1. junction between PbSn$_{0.75}$Zr$_{0.25}$O$_{3}$ and LaY$_{0.5}$Sc$_{0.5}$O$_{3}$ grown on LaInO$_{3}$(001): an ML model of a dielectric-dependent hybrid + SOC (remark: this method failed a lab check) hole barrier from the first layer into the second 0.5 eV
2. junction between β-AlGa$_{0.75}$In$_{0.25}$O$_{3}$ and β-Al$_{1.25}$In$_{0.5}$Ga$_{0.25}$O$_{3}$ grown on β-Al$_{0.75}$In$_{0.25}$GaO$_{3}$(001): an ML model of a dielectric-dependent hybrid + SOC (remark: this method failed a lab check) hole barrier from the first layer into the second 0.0 eV
3. junction between BaTi$_{0.5}$Zr$_{0.5}$O$_{3}$ and LaSc$_{0.75}$Al$_{0.25}$O$_{3}$ grown on PbSnO$_{3}$(001): an ML model of a dielectric-dependent hybrid + SOC (remark: this method failed a lab check) hole barrier from the first layer into the second -0.1 eV
4. AgTaO3/Ba0.5Ca0.5ZrO3 on SrGeO3(001): an ML model of a dielectric-dependent hybrid + SOC (remark: this method failed a lab check) hole barrier from the first layer into the second 1.0 eV
5. junction between Ba$_{0.5}$Sr$_{0.5}$Hf$_{0.5}$Sn$_{0.5}$O$_{3}$ and BaSnO$_{3}$ grown on SrZrO$_{3}$(001): an ML model of a dielectric-dependent hybrid + SOC (remark: this method failed a lab check) hole barrier from the first layer into the second 0.0 eV
6. junction between β-In$_{0.25}$Al$_{0.75}$GaO$_{3}$ and β-Al$_{1.25}$In$_{0.5}$Ga$_{0.25}$O$_{3}$ grown on β-Al$_{1.25}$In$_{0.25}$Ga$_{0.5}$O$_{3}$(−201): an ML model of a dielectric-dependent hybrid + SOC (remark: this method failed a lab check) hole barrier from the first layer into the second -0.1 eV
7. junction between β-Ga$_{1.75}$Al$_{0.25}$O$_{3}$ and β-Ga$_{2}$O$_{3}$ grown on β-Al$_{1.25}$Ga$_{0.75}$O$_{3}$(−201): an ML model of a dielectric-dependent hybrid + SOC (remark: this method failed a lab check) hole barrier from the first layer into the second 0.0 eV
8. KTaO3/Ba0.5Pb0.5SnO3 on SrTiO3(001): an ML model of a dielectric-dependent hybrid + SOC (remark: this method failed a lab check) hole barrier from the first layer into the second -0.5 eV
9. junction between LaLuO$_{3}$ and BaHf$_{0.25}$Zr$_{0.75}$O$_{3}$ grown on LaScO$_{3}$(001): an ML model of a dielectric-dependent hybrid + SOC (remark: this method failed a lab check) hole barrier from the first layer into the second 0.8 eV
10. junction between AgNb$_{0.75}$Ta$_{0.25}$O$_{3}$ and AgTaO$_{3}$ grown on La$_{0.5}$Y$_{0.5}$Al$_{0.5}$Sc$_{0.5}$O$_{3}$(001): an ML model of a dielectric-dependent hybrid + SOC (remark: this method failed a lab check) hole barrier from the first layer into the second 0.2 eV
11. junction between CaSnO$_{3}$ and PbTi$_{0.5}$Zr$_{0.5}$O$_{3}$ grown on SrSnO$_{3}$(001): an ML model of a dielectric-dependent hybrid + SOC (remark: this method failed a lab check) hole barrier from the first layer into the second -1.7 eV
12. YScO3/K0.5Ag0.5Nb0.5Sb0.5Se3 on NaNbO3(001): an ML model of a dielectric-dependent hybrid + SOC (remark: this method failed a lab check) hole barrier from the first layer into the second -0.4 eV
13. junction between BiSc$_{0.75}$Al$_{0.25}$O$_{3}$ and CaSnO$_{3}$ grown on SrTiO$_{3}$(001): an ML model of a dielectric-dependent hybrid + SOC (remark: this method failed a lab check) hole barrier from the first layer into the second 1.8 eV
14. junction between Ba$_{0.5}$Pb$_{0.5}$Hf$_{0.5}$Ti$_{0.5}$O$_{3}$ and BaSnO$_{3}$ grown on Ba$_{0.5}$Pb$_{0.5}$ZrO$_{3}$(001): an ML model of a dielectric-dependent hybrid + SOC (remark: this method failed a lab check) hole barrier from the first layer into the second 0.9 eV
15. junction between Na$_{0.5}$K$_{0.5}$NbO$_{3}$ and YLu$_{0.25}$Ga$_{0.75}$O$_{3}$ grown on SrTiO$_{3}$(001): an ML model of a dielectric-dependent hybrid + SOC (remark: this method failed a lab check) hole barrier from the first layer into the second 0.0 eV
16. junction between SrSnO$_{3}$ and SrZrO$_{3}$ grown on KNbO$_{3}$(001): an ML model of a dielectric-dependent hybrid + SOC (remark: this method failed a lab check) hole barrier from the first layer into the second -0.2 eV
17. junction between KSbO₃ and BiGaₓSc₁₋ₓO₃ (x = 0.25) (substrate: BiAl₀.₇₅Ga₀.₂₅O₃(001)): an ML model of a dielectric-dependent hybrid + SOC (remark: this method failed a lab check) hole barrier from the first layer into the second -1.7 eV
18. junction between SrTi$_{0.5}$Zr$_{0.5}$O$_{3}$ and KTaH$_{3}$ grown on SrTiO$_{3}$(001): an ML model of a dielectric-dependent hybrid + SOC (remark: this method failed a lab check) hole barrier from the first layer into the second -0.1 eV
19. junction between PbSnO$_{3}$ and Y$_{0.5}$La$_{0.5}$LuO$_{3}$ grown on GdScO$_{3}$(001): an ML model of a dielectric-dependent hybrid + SOC (remark: this method failed a lab check) hole barrier from the first layer into the second -0.1 eV
20. junction between β-Al$_{1.25}$In$_{0.25}$Ga$_{0.5}$O$_{3}$ and β-In$_{0.25}$Al$_{0.75}$GaO$_{3}$ grown on β-Al$_{0.75}$Ga$_{1.25}$O$_{3}$(001): an ML model of a dielectric-dependent hybrid + SOC (remark: this method failed a lab check) hole barrier from the first layer into the second -0.2 eV
21. junction between Sr$_{0.5}$Pb$_{0.5}$Zr$_{0.5}$Hf$_{0.5}$O$_{3}$ and SrZrO$_{3}$ grown on LaScO$_{3}$(001): an ML model of a dielectric-dependent hybrid + SOC (remark: this method failed a lab check) hole barrier from the first layer into the second 1.3 eV
22. junction between LaSc$_{0.75}$Al$_{0.25}$O$_{3}$ and CaSnO$_{3}$ grown on AgNbO$_{3}$(001): an ML model of a dielectric-dependent hybrid + SOC (remark: this method failed a lab check) hole barrier from the first layer into the second 0.9 eV
23. β-Al0.75In0.25GaO3/β-Al1.25Ga0.75O3 on β-Al0.5In0.25Ga1.25O3(001): an ML model of a dielectric-dependent hybrid + SOC (remark: this method failed a lab check) hole barrier from the first layer into the second 0.2 eV
24. LaGaO3/LaAl0.5In0.5O3 on NaTa0.5Sb0.5O3(001): an ML model of a dielectric-dependent hybrid + SOC (remark: this method failed a lab check) hole barrier from the first layer into the second 0.0 eV